Fe15Co5Pt4 intermetallic (Pnma) by ML-r2SCAN → ΔH_f -0.14 eV/atom